Within ML-DFT-r2SCAN, a dilute Fe impurity in tetragonal tin (I4₁/amd) is found to have a heat of solution ΔH_sol from the pure element of 1.41 eV.